Estimated by a model fitted to DFT

According to ML-r2SCAN+rVV10, P6_3/mmc InSe(0001) covered by Fm-3m Cu(100) (remark: this method failed a lab check: work of separation) has a work of separation of 0.77 J/m².